Output of a DFT surrogate for materials that may not exist

melt-quenched amorphous SiBaON (32.2 at.% Si, 9.1 at.% Ba, 29.4 at.% O and 29.4 at.% N) by ML-DFT (r2SCAN) (remark: a learned potential made the glass) -> static dielectric constant 9
melt-quenched amorphous Ge-Se-Sb (34 at.% Se and 25 at.% Sb, balance Ge) by ML-DFT (r2SCAN) (remark: a learned potential made the glass) -> static dielectric constant 26
melt-quenched amorphous gallium tantalum niobium oxide (Ta/(Ga+Ta+Nb) = 0.33, Nb/(Ga+Ta+Nb) = 0.3) by ML-DFT (r2SCAN) (remark: a learned potential made the glass) -> static dielectric constant 15
amorphous Ta81Hf19 oxide by ML-DFT (r2SCAN) (remark: a learned potential made the glass) -> static dielectric constant 19